# Predictions of a model fitted to DFT for materials that may not exist (not simulated directly)

ML-DFT (r2SCAN) gives LaHgGa (space group P6₃mc, #186) a minimum unscreened plasma energy over polarizations of 0.99 eV. ML-DFT (r2SCAN) predicts that Sr₅SnIn₄ (space group P4/mmm, #123) has a minimum unscreened plasma energy over polarizations of 4.04 eV. ML-DFT (r2SCAN) gives Ni₆As₃GeS₂ (space group C2/m, #12) a minimum unscreened plasma energy over polarizations of 3.24 eV. ML-DFT (r2SCAN) predicts that Zr₁₂GaNiSn₂Ge₂ (space group R-3m, #166) has a minimum unscreened plasma energy over polarizations of 1.90 eV. ML-DFT (r2SCAN) predicts that Zn10Cd4Ga6Cu5Ge4Au6 (space group Cmmm) has a minimum unscreened plasma energy over polarizations of 4.83 eV. ML-DFT (r2SCAN) gives Mg₂Cu₆P₅ (space group I4/mmm, #139) a minimum unscreened plasma energy over polarizations of 3.32 eV. ML-DFT (r2SCAN) gives Sr₁₆TiIn₂SiNi₆ (space group P4/mmm, #123) a minimum unscreened plasma energy over polarizations of 1.12 eV. ML-DFT (r2SCAN) gives La5Y5In6Co14 (space group P4mm) a minimum unscreened plasma energy over polarizations of 1.28 eV. ML-DFT (r2SCAN) predicts that KCaFe₄P₄ (space group P4/mmm, #123) has a minimum unscreened plasma energy over polarizations of 1.10 eV. ML-DFT (r2SCAN) predicts that GdMo₂Zn₄ (space group I4/mmm, #139) has a minimum unscreened plasma energy over polarizations of 3.20 eV. ML-DFT (r2SCAN) predicts that BaPdGaAl₅ (space group Imm2, #44) has a minimum unscreened plasma energy over polarizations of 4.10 eV. ML-DFT (r2SCAN) gives Mg₄Cu₅Hf (space group P4/mmm, #123) a minimum unscreened plasma energy over polarizations of 5.13 eV. ML-DFT (r2SCAN) predicts that AsIrPdSn₂ (space group P4/nmm, #129) has a minimum unscreened plasma energy over polarizations of 3.92 eV. ML-DFT (r2SCAN) predicts that Mg₄Cu₁₁GePd₂ (space group Immm, #71) has a minimum unscreened plasma energy over polarizations of 4.87 eV. ML-DFT (r2SCAN) gives Mg3Ag2Co (space group P-3m1) a minimum unscreened plasma energy over polarizations of 5.21 eV. ML-DFT (r2SCAN) gives CaAu₅ (space group P6/mmm, #191) a minimum unscreened plasma energy over polarizations of 5.34 eV. ML-DFT (r2SCAN) gives Hf₉Ti₆Mo₃Ru₂ (space group C2/m, #12) a minimum unscreened plasma energy over polarizations of 2.08 eV. ML-DFT (r2SCAN) gives CaCuAl (space group Pnma, #62) a minimum unscreened plasma energy over polarizations of 3.17 eV. ML-DFT (r2SCAN) predicts that La₃Zr₃CuSn₈Rh₉ (space group Pmmm, #47) has a minimum unscreened plasma energy over polarizations of 1.51 eV. ML-DFT (r2SCAN) predicts that ErCo4Ir (space group P6/mmm) has a minimum unscreened plasma energy over polarizations of 3.67 eV. ML-DFT (r2SCAN) gives ZrPd₆Co₅ (space group Cmmm, #65) a minimum unscreened plasma energy over polarizations of 3.62 eV. ML-DFT (r2SCAN) gives La₈ZnGe₂ (space group Immm, #71) a minimum unscreened plasma energy over polarizations of 2.22 eV. ML-DFT (r2SCAN) gives Sc₂SbSe (space group P4/mbm, #127) a minimum unscreened plasma energy over polarizations of 3.69 eV. ML-DFT (r2SCAN) predicts that AlPdNi₆ (space group P4/mmm, #123) has a minimum unscreened plasma energy over polarizations of 4.97 eV.